Machine-learning estimates for real and hypothetical materials (not calculations):

SeZn5 (Cmmm) | ML-r²SCAN | ε″ (interband, 1.5 eV): 36.3
Au8InGa2 (C2/m) | ML-r²SCAN | imaginary part of the dielectric constant at a wavelength of 633 nm: 19.1